# Predictions of a model fitted to DFT for real and hypothetical materials (not first-principles results)

formula & symmetry & case & functional & remark & result \\
\hline
SbInSe2 & R3m & As on Sb's site & ML-r2SCAN+rVV10 with HSE06 band edges & further charges may be stable & (0/-1) level relative to the valence band maximum 0.15 eV \\
La₇In₅Bi₇Sb₂ & Cmce & - & ML-r2SCAN+rVV10 & - & plasma energy 2.27 eV \\
fcc Al(110)/rhombohedral CaCN₂(011̄2) & - & - & ML-r2SCAN+rVV10 with HSE06 band edges & this method failed a lab check & Schottky barrier height for electrons 1.72 eV \\
KNaAmTaO₅ & P1 & - & ML-r²SCAN & - & optical permittivity ε_opt 3.76 \\
BaMgSi & Pnma & (210) slab & ML-PBEsol & - & surface energy σ 0.65 J m-2 \\
Fm-3m SrSe(100) on Pnma TiB(001) & - & - & ML-r2SCAN+rVV10 & this method failed a lab check & interfacial work of separation 1.20 J m-2 \\
hexagonal CaIn₂P₂(101̄2) grown on hexagonal BeO(101̄0) & - & - & ML-r2SCAN+rVV10 with HSE06 band edges & - & valence band offset E_v(CaIn₂P₂) − E_v(BeO) 4.91 eV \\
Sc₆VGa₄Ru₄Au₃ & I4/mmm & - & ML-r²SCAN & - & G 63 GPa \\
Zn₃Se₂S & Cc & copper incorporated on the zinc sublattice & ML-HSE06 & further charges may be stable & (+1/0) level relative to the valence band maximum 0.01 eV \\
NiSc₄O₇ & P6₅22 & (0001) slab & ML-r2SCAN+U & - & surface energy σ 1.18 J m-2 \\
K2InCr2PaSe8 & C2/m & (001) surface & ML-r²SCAN & - & r2SCAN-calculated nitrogen adsorption energy ΔE_N 1.92 eV \\
a-Zr₀.₅₁Hf₀.₄₉OxNy (N/(N+O) = 0.14) & - & - & ML-r2SCAN+rVV10 & a learned potential made the glass & material density 7.58 g/cc \\
YGa₃Ni₄Se₇ & P6₃22 & neutral vacant gallium site, Ga-rich & ML-r²SCAN & - & formation energy E_f 1.38 eV \\
Ba2Sm4PdPtO10 & Cmmm & - & ML-r2SCAN+U & - & bulk modulus 136 GPa \\
Y₂MnLa₄O₁₀ & P2₁/c & - & ML-r2SCAN+U & - & estimated band gap 2.89 eV \\
monoclinic Bi₂O₃(101̄)/orthorhombic CuSbS₂(001) & - & - & ML-r2SCAN+rVV10 & this method failed a lab check & interfacial work of separation 0.52 J m-2 \\